{"formula": "ML SnS supported on Td-MoTe2", "xc": "ML-r2SCAN+rVV10", "unrelaxed work of separation [J/m²]": 0.3}
{"formula": "Sc6Ga2BC", "sg": "R-3", "xc": "ML-r2SCAN+rVV10", "predicted band gap [eV]": 0.0}
{"formula": "NiAl(110) on BiOCl(001) (matlockite structure)", "xc": "ML-r2SCAN+rVV10 with HSE06 band edges", "electron barrier [eV]": 0.3}
{"formula": "Be2InSi2N5", "sg": "P6_3mc", "case": "point defect In_i, growth conditions most conducive to defect formation", "xc": "ML-r2SCAN with HSE06 band edges", "remark": "further charges may be stable", "formation energy with Fermi level in mid gap [eV]": 6.4}
{"formula": "Li3Tl2RhO6", "sg": "C2/m", "xc": "ML-r2SCAN", "static dielectric constant": 29}
{"formula": "bilayer TaCl2", "xc": "ML-r2SCAN+rVV10", "remark": "this method failed a lab check", "work of separation [J/m²]": 0.24}
{"formula": "(11-20)-oriented La2AlZn2InPt surface", "sg": "P3m1", "xc": "ML-r2SCAN", "surface energy [J/m2]": 1.1}
{"formula": "Ru2IrGa4", "sg": "I4/mmm", "case": "(001) surface", "xc": "an ML model of the study of adsorption in HSE06 (starting from r2SCAN's structures)", "adsorption energy of HCOO by HSE06 [eV]": -1.3}
{"formula": "PrMgSn", "sg": "I4/mmm", "xc": "ML-r2SCAN, quasi-harmonic to first order", "mean linear thermal expansion at 300 K by r2SCAN [10⁻⁶/K]": 13}
{"formula": "amorphous As53Si16Te31", "xc": "ML-r2SCAN+rVV10", "remark": "a learned potential made the glass", "density [g/cm³]": 4.7}
{"formula": "Ta2Co3Rh3", "sg": "Pmmm", "xc": "ML-r2SCAN", "plasma frequency [eV]": 3.9}
{"formula": "(013)-oriented V5PdC2 surface", "sg": "Immm", "xc": "ML-r2SCAN", "work function [eV]": 4.0}
{"formula": "amorphous Si49Co43P8 oxide", "xc": "ML-r2SCAN with HSE06's shift", "remark": "a learned potential made the glass; this method failed a lab check", "predicted Tauc gap [eV]": 4.4}
{"formula": "interface of β-(AlxGa1−x)2O3 (x = 0.375) with β-AlInxGa1−xO3 (x = 0.5) grown on β-Al0.25In0.25Ga1.5O3(−201)", "xc": "an ML model of a dielectric-dependent hybrid with spin–orbit coupling", "remark": "this method failed a lab check", "hole barrier from the first layer into the second [eV]": -0.3}
{"formula": "La2FeRhSi4", "sg": "Amm2", "xc": "ML-r2SCAN", "bulk modulus [GPa]": 104}
{"formula": "La3Cu3(PO4)4", "sg": "P2_1/c", "xc": "ML-r2SCAN", "mean electron effective mass [m_e]": 6}
{"formula": "(010)-oriented Sc8Al2Fe2Sb2Rh surface", "sg": "Cmcm", "xc": "ML-r2SCAN", "surface energy [J/m2]": 1.0}
{"formula": "CdO(100) with a KF(100) overlayer", "xc": "ML-r2SCAN+rVV10 with HSE06 band edges", "valence offset (film less substrate) [eV]": -3.5}
{"formula": "CaLu4HfV2C11", "sg": "R3m", "xc": "ML-r2SCAN", "bulk modulus [GPa]": 163}
{"formula": "ML ZrNCl supported on Pd(111)", "xc": "ML-r2SCAN+rVV10", "unrelaxed work of separation [J/m²]": 0.5}
{"formula": "ordered Mg0.5Zn0.5Se", "sg": "Pna2_1", "xc": "ML-r2SCAN, without spin-orbit coupling, over all directions", "mean electron effective mass [m_e]": 0.18}
{"formula": "interface of β-Al0.25In0.5Ga1.25O3 with β-Ga2O3 grown on β-In0.25Ga1.75O3(010)", "xc": "an ML model of a dielectric-dependent hybrid with spin–orbit coupling", "remark": "this method failed a lab check", "electron barrier from the first layer into the second [eV]": 0.2}
{"formula": "ErS on Ge(110)", "xc": "ML-r2SCAN with HSE06 band edges", "remark": "this method failed a lab check; 4f levels left out", "electron barrier [eV]": 0.8}
{"formula": "ordered GaAs0.5P0.5", "sg": "P-4m2", "case": "point defect Si_Ga", "xc": "ML-HSE06", "remark": "further charges may be stable", "transition level above valence band (+1/0) [eV]": 1.8}
{"formula": "CrTiNb2O10", "sg": "P-4m2", "xc": "ML-r2SCAN+rVV10", "mean electron effective mass [m_e]": 1.4}
{"formula": "Sc2SAs2", "sg": "Immm", "xc": "ML-r2SCAN+rVV10", "bulk modulus [GPa]": 84}
{"formula": "BeGaAlTiO6", "sg": "Cm", "xc": "ML-r2SCAN+U", "remark": "without LO-TO splitting", "highest zone-center phonon frequency [cm-1]": 872}
{"formula": "W5Al2B4", "sg": "Immm", "case": "neutral Al vacancy, Al-rich", "xc": "ML-r2SCAN", "formation energy [eV]": 0.4}
{"formula": "AlSbO4", "sg": "P2/c", "xc": "ML-r2SCAN, quasi-harmonic to first order", "mean linear thermal expansion at 300 K by r2SCAN [10⁻⁶/K]": 5}
{"formula": "(111)-oriented CaCu3 surface", "sg": "Pm-3m", "xc": "ML-RPBE", "adsorption energy of N by RPBE [eV]": 0.2}
{"formula": "a-SiCaOxNy (Si:Ca = 80:20, O:N = 90:10)", "xc": "ML-r2SCAN with HSE06's shift", "remark": "a learned potential made the glass; this method failed a lab check", "predicted Tauc gap [eV]": 6.2}
{"formula": "LaZn3Ga2", "sg": "C2", "xc": "ML-r2SCAN", "shear modulus [GPa]": 45}